Estimates, from a fitted model

# ML-estimated fundamental gap [eV]; ML-estimated melting point [K]
trigonal HfS1.83Te0.17 [P-3m1, No. 164] 1.3, 1700
AgZnAl2LaAs4 0.79, 1500
Ba2Sb2Se3O2 1.7, 1200
Al18FeSb3N16 2.4, 2100
Sb2AsS 0.79, 770
SnAgAlS4 2.3, 1100
Ge2SbGaTe5 0.63, 770
CuGa0.79In0.21S2 2.2, 1400
Cs3Sb1.8Bi0.2Cl9 2.9, 890
As2Se0.12S2.88 2.3, 590
triclinic W6BaS8 [P-1, No. 2] 0.60, 1900
In2Cd0.04Hg0.96S4 1.8, 1200
CaCoSb [F-43m] 0.28, 1500
Cd0.47Ca0.53O 3.5, 2100
CsPbBr1.72F1.28 3.1, 760
BiO0.8S0.2Br 2.2, 830
MgZn6.3Cd0.7Se8 2.6, 1500
Ba3Er2Ta4O16 4.0, 2100
Al3BaPO8 6.9, 1900
orthorhombic Br3CoGd [Pnma, No. 62] 2.7, 980
orthorhombic As0.35P0.65 [Cmce, No. 64] 0.19, 940
CaZrO0.26Se2.74 1.5, 1500
AgSn3Se8Ga 1.4, 970
Ba2As1.38Sb0.62S5 1.9, 1100